# Machine-learning estimates for real and hypothetical materials

ML-HSE06 + spin-orbit coupling run on interface of AlGaN (Al content 75%) with InAlN (In content 12.5%) on a (10−10) GaN substrate (remark: this method failed a lab check) finished: conduction-band edge of In0.125Al0.875N above that of Al0.75Ga0.25N = -0.28 eV
ML-HSE06 run on a-Sb10Al7Se63Te20 (remark: a learned potential made the glass) finished: estimated E_gap (excl. tail states) = 1.51 eV
ML-r²SCAN run on Ni3Pt on amorphous SiO2 (remark: a learned potential made the glass; this method failed a lab check) finished: effective work function of the metal on the dielectric = 4.51 eV
ML-r2SCAN+rVV10 with HSE06 band edges run on MgSnAsP [I212121, No. 24], P vacancy (remark: further charges may be stable) finished: transition level ε(1-/0) measured from the VBM = 0.92 eV